GeTa4S8 (P1); ML-r2SCAN meta-GGA; transverse sound speed 2.60 km/s